Surrogate-model predictions

Crystal	Functional	Remark	Work of separation [J/m²]
hexagonal SrAgP(10-10)/rhombohedral KLaS2(10-14) stack	ML-estimated r2SCAN+rVV10	-	0.7
Zr(0001) on S-ended Ti2SC(0001) (211 MAX structure)	ML-estimated r2SCAN+rVV10	this method has passed no lab check, and failed one on pairs that react	3.5
cubic ZrC(100)/orthorhombic PbBr2(100) stack	ML-estimated r2SCAN+rVV10	this method failed a lab check: work of separation	0.7
Ru(0001) on a WO2(100) (tugarinovite type) substrate	ML-estimated r2SCAN+rVV10	this method has passed no lab check, and failed one on pairs that react	2.4
I4/mmm MoSi2(101) on P63/mmc Lu(10-10)	ML-estimated r2SCAN+rVV10	-	3.5
R-3 CaMgC2O6(10-14) on R-3m BaGeF6(01-12)	ML-estimated r2SCAN+rVV10	-	0.7
tetragonal WSi2(101)/cubic GeTe(111) stack	ML-estimated r2SCAN+rVV10	this method failed a lab check: work of separation	1.3
cubic ScAl3(111)/tetragonal Ta2Ni(110) stack	ML-estimated r2SCAN+rVV10	-	4.5
Ca(001) on a HfN(110) (rock salt type) substrate	ML-estimated r2SCAN+rVV10	this method has passed no lab check, and failed one on pairs that react	2.5
body-centered cubic Nb(100)/rhombohedral BaSiF6(11-20) stack	ML-estimated r2SCAN+rVV10	this method failed a lab check: work of separation	0.7
Fm-3m Al(100) on Pm-3m SrHg(110)	ML-estimated r2SCAN+rVV10	-	1.6
cubic Laves phase YRh2(110)/cubic VH2(110) stack	ML-estimated r2SCAN+rVV10	-	3.5
Fe2P-type Pd2Si(11-21)/hexagonal La10Si8O3(10-10) stack	ML-estimated r2SCAN+rVV10	-	2.6
tetragonal TiAlN2(001) [rock salt (100)]/trigonal SrMg2Bi2(0001) stack	ML-estimated r2SCAN+rVV10	this method failed a lab check: work of separation	1
TaN(10-10) (P-62m)/cubic HfRu(110) stack	ML-estimated r2SCAN+rVV10	-	4.2
face-centered cubic Ac(111)/high-temperature BaSiO3(001) stack	ML-estimated r2SCAN+rVV10	this method failed a lab check: work of separation	0.8
face-centered cubic Ag(100)/orthorhombic SrSi6N8(010) stack	ML-estimated r2SCAN+rVV10	this method failed a lab check: work of separation	1.2
cubic LaMg2(100)/rhombohedral NaLuS2(10-14) stack	ML-estimated r2SCAN+rVV10	this method failed a lab check: work of separation	0.7
CuAu-I-type MnPt(101)/cubic Ag2O(110) stack	ML-estimated r2SCAN+rVV10	this method failed a lab check: work of separation	2.6
P21/c Pd7Se2(001) on R-3m CdCN2(01-12)	ML-estimated r2SCAN+rVV10	this method failed a lab check: work of separation	0.8
TiAl(101) on a SiC(11−20) (4H structure) substrate	ML-estimated r2SCAN+rVV10	this method failed its lab check	3.6
hexagonal La10Si8O3(10-10)/hexagonal close-packed Os(0001) stack	ML-estimated r2SCAN+rVV10	-	3.5
tetragonal ScPO4(110)/rhombohedral LiRhO2(10-14) stack	ML-estimated r2SCAN+rVV10	-	1
trigonal SrMg2As2(10-11)/cubic PbS(100) stack	ML-estimated r2SCAN+rVV10	-	0.9